Surrogate-model predictions

When cubic BaNbO₃ (100) deposited on TaN (101̄0) [P6̄m2] is calculated with ML-r2SCAN+rVV10, the work of separation is 2.28 J/m².
We ran ML-r2SCAN+rVV10 on Pnma Ni2Si(100) on Fm-3m Cu(110) and found that its work of separation is 3.96 J/m².
We ran ML-r2SCAN+rVV10 on P-6m2 LiPd(0001) on Pa-3 PdSb2(100) and found that its work of separation is 2.03 J/m².
We ran ML-r2SCAN+rVV10 on Immm LiC(101) on P-31m CdAs2O6(10-11) and found that its work of separation is 0.72 J/m².
When cubic TiRu (100) deposited on hexagonal GaN (101̄0) is calculated with ML-r2SCAN+rVV10 (remark: this method failed a lab check: work of separation), the work of separation is 3.02 J/m².
When Sr (001) bonded to corundum-structured Al₂O₃ (011̄2) is calculated with ML-r2SCAN+rVV10 (remark: this method failed a lab check: a work of adhesion's change between two substrates), the work of separation is 0.87 J/m².
We ran ML-r2SCAN+rVV10 on Im-3m Li(100) on Fm-3m HfC(100) and found that its work of separation is 1.53 J/m².
When hexagonal YCu₅ (0001) deposited on hexagonal CrSb (0001) is calculated with ML-r2SCAN+rVV10, the work of separation is 2.15 J/m².